ML estimates for real and hypothetical materials (not first-principles results):

hexagonal SiFeB(112̄1) (P6̄2m, hexagonal) by ML-r²SCAN → surface energy per unit area 1.64 J m-2
MnFe2O4 (Fd-3m), (331) surface by ML-r²SCAN+U+rVV10 → surface energy per unit area 1.65 J m-2